Note: every value here is a machine-learned estimate of the named method's result; none was calculated or measured. Some random noise has been added.

When substitutional H on the Mo site and one H atom in place of a host Mo atom on neighbouring sites in monolayer MoTe2 (remark: all defects neutral) is treated with surrogate HSE06, the defect-defect binding energy is about 1.56 eV.
In this work, the pair dissociation energy (energy needed to split the neutral pair into isolated neutral defects) for Mg at a site normally held by Ga and S at an interstitial site in adjacent positions in the zinc-blende GaP lattice at the surrogate HSE06 level is 0.85 eV.
Note that the surrogate HSE06 pairwise binding energy for an interstitial Al atom paired with Te at a site normally held by O at nearest-neighbour distance in θ-Al2O3 (remark: all defects neutral) is about -1.2 eV.
The pair binding strength (energy by which the neutral pair lies below its separate neutral constituents) obtained with surrogate HSE06 for the 1NN complex of S substituting for O with Nb at an interstitial site in GeO2 (P42/mnm) is 0.6 eV.
We report the surrogate HSE06 neutral binding energy (referenced to the two isolated neutral defects, positive if pairing is favoured) for the first-neighbour pair formed by one Be atom in place of a host La atom and a vacant La site in rhombohedral LaAlO3 as -0.09 eV.
Surrogate HSE06 puts the binding energy (separated minus paired, all defects neutral) for the nearest-neighbour pair of Au on the B sublattice and one Zn atom in place of a host B atom in bulk hexagonal BN at 1.48 eV.
The defect-defect binding energy obtained with surrogate HSE06 for zinc-blende CdTe with an interstitial N atom sitting right next to interstitial Zr (remark: all defects neutral) is about 4.3 eV.
In this work, the pair dissociation energy (energy needed to split the neutral pair into isolated neutral defects) for the Fe adatom adjacent to Mg at a site normally held by W in monolayer WSe2 at the surrogate HSE06 level is 2.67 eV.
Surrogate HSE06 predicts the pairwise binding energy for BeO with the Fe_Be substitutional defect sitting right next to the F interstitial (remark: all defects neutral) to be about 7.6 eV.
As for the nearest-neighbour configuration of an interstitial Ni atom and interstitial S in TiO2 (P42/mnm), the neutral-pair binding energy with surrogate HSE06 comes out at 1.5 eV.
Note on the S_O substitutional defect next to the Sr monovacancy in tetragonal SrTiO3 (remark: all defects neutral): pairwise binding energy with surrogate HSE06 is 0.73 eV.
